Learned estimates of DFT results.

Calculations on a Co3Rh gate electrode on amorphous HfSiO4, with 2 interfacial O atoms per nm² with ML-DFT-r2SCAN (remark: a learned potential made the glass) yield a rigid work of separation of 1.25 J m-2. Calculations on largely disordered LuAu on amorphous Al2O3 with ML-DFT-r2SCAN (remark: a learned potential made the glass) yield a rigid work of separation of 3.59 J m-2. With ML-DFT-r2SCAN, we obtain for crystalline ReW on amorphous HfSiO4 (remark: a learned potential made the glass) a rigid work of separation of 1.80 J m-2. With ML-DFT-r2SCAN, we obtain for a Mg3Al gate electrode on amorphous Al2O3 (remark: a learned potential made the glass) a rigid work of separation of 1.63 J m-2. Calculations on a crystalline VN gate electrode on amorphous ZrO2 with ML-DFT-r2SCAN (remark: a learned potential made the glass) yield a rigid work of separation of 1.98 J m-2. Calculations on a TaSi3 gate electrode on amorphous HfO2, with 4.5 interfacial O atoms per nm² with ML-DFT-r2SCAN (remark: a learned potential made the glass) yield a rigid work of separation of 2.94 J m-2. With ML-DFT-r2SCAN, we obtain for NbMo on amorphous HfO2 (remark: a learned potential made the glass) a rigid work of separation of 2.83 J m-2. With ML-DFT-r2SCAN, we obtain for an Ir3Rh gate electrode on amorphous Al2O3 (remark: a learned potential made the glass) a rigid work of separation of 1.40 J m-2. Calculations on a PtAl gate electrode on amorphous Al2O3 with ML-DFT-r2SCAN (remark: a learned potential made the glass) yield a rigid work of separation of 1.73 J m-2. With ML-DFT-r2SCAN, we obtain for a Cr3Si gate electrode on amorphous Al2O3 (remark: a learned potential made the glass) a rigid work of separation of 1.62 J m-2. Calculations on a largely disordered La gate electrode on amorphous ZrO2 with ML-DFT-r2SCAN (remark: a learned potential made the glass) yield a rigid work of separation of 4.24 J m-2. With ML-DFT-r2SCAN, we obtain for a crystalline Mo3TiN4 gate electrode on amorphous Al2O3 (remark: a learned potential made the glass) a rigid work of separation of 1.44 J m-2. Calculations on a NbRe gate electrode on amorphous HfSiO4 with ML-DFT-r2SCAN (remark: a learned potential made the glass) yield a rigid work of separation of 2.05 J m-2. With ML-DFT-r2SCAN, we obtain for a Cd3Al gate electrode on amorphous SiO2 (remark: a learned potential made the glass) a rigid work of separation of 0.16 J m-2. Calculations on a NbSi3 gate electrode on amorphous Al2O3 with ML-DFT-r2SCAN (remark: a learned potential made the glass) yield a rigid work of separation of 1.29 J m-2. Calculations on a largely disordered Pt3Nb gate electrode on amorphous ZrO2 with ML-DFT-r2SCAN (remark: a learned potential made the glass) yield a rigid work of separation of 3.22 J m-2. With ML-DFT-r2SCAN, we obtain for Au3Ta on amorphous SiO2 (remark: a learned potential made the glass) a rigid work of separation of 0.12 J m-2. With ML-DFT-r2SCAN, we obtain for a crystalline Ta3NbC4 gate electrode on amorphous Al2O3 (remark: a learned potential made the glass) a rigid work of separation of 1.33 J m-2. With ML-DFT-r2SCAN, we obtain for an AlSi gate electrode on amorphous ZrO2 (remark: a learned potential made the glass) a rigid work of separation of 2.43 J m-2. Calculations on a Ta3Pt gate electrode on amorphous ZrO2 with ML-DFT-r2SCAN (remark: a learned potential made the glass) yield a rigid work of separation of 3.63 J m-2. Calculations on BaZr on amorphous ZrO2 with ML-DFT-r2SCAN (remark: a learned potential made the glass) yield a rigid work of separation of 2.87 J m-2. Calculations on largely disordered Be3Pt on amorphous ZrO2 with 7 O/nm² between them with ML-DFT-r2SCAN (remark: a learned potential made the glass) yield a rigid work of separation of 3.95 J m-2. Calculations on a Ti3Pt gate electrode on amorphous SiO2 with ML-DFT-r2SCAN (remark: a learned potential made the glass) yield a rigid work of separation of 2.79 J m-2. Calculations on a Ru3Bi gate electrode on amorphous Al2O3 with ML-DFT-r2SCAN (remark: a learned potential made the glass) yield a rigid work of separation of 0.19 J m-2.